Machine-learning estimates, not calculations

1. film of Ti3AlC(100) [Pm-3m] on PbS(110) [Fm-3m]: estimated r2SCAN+rVV10 (remark: this method failed a lab check: work of separation) work of separation W_sep 1.9 J/m²